Surrogate-model predictions

| formula | space group | system | method | remark | result |
|---|---|---|---|---|---|
| zinc-blende Si0.5Ge0.5 | - | As-on-Si substitution next to a K-on-Ge substitution, an ordered alloy | surrogate HSE06 | - | pairing energy ((As_Si–K_Ge)^2+ from As_Si^+ + K_Ge^+, positive means attraction) 0.41 eV |
| zinc-blende gallium arsenide | - | Fe–vacancy pair moving on the Ga sublattice, q = +2 | estimated r2SCAN | - | migration barrier 2.25 eV |
| wurtzite beryllium oxide | P63mc | Li-on-Be substitution next to a Be vacancy | ML-estimated HSE06 | - | pairing energy (neutral defects, positive means attraction) 1.51 eV |
| α-tin monoxide | P4/nmm | Fe-on-Sn substitution next to a Ta-on-Sn substitution | surrogate HSE06 | - | pairing energy ((Fe_Sn–Ta_Sn)^+ from Fe_Sn^0 + Ta_Sn^+, positive means attraction) 0.11 eV |
| zinc-blende gallium phosphide | - | Be-on-Ga substitution next to a Hf-on-Ga substitution | estimated HSE06 | - | pairing energy ((Be_Ga–Hf_Ga)^0 from Be_Ga^- + Hf_Ga^+, positive means attraction) 0.4 eV |
| 2H-molybdenum disulphide | - | Fe-on-Mo substitution next to a Se-on-S substitution | ML-predicted HSE06 | - | pairing energy (Fermi energy at mid-gap, positive means attraction) -0.05 eV |
| BN (boron nitride) | F-43m | Ba-on-B substitution next to an interstitial Cl atom | ML-estimated HSE06 | shallow levels aren't counted | double donor level (2+/+) above Ev 0.59 eV |
| α-quartz silica | P3221 | interstitial Cu atom next to an O self-interstitial | ML-HSE06 | shallow levels aren't counted | transition level (-/3-) above Ev 7.68 eV |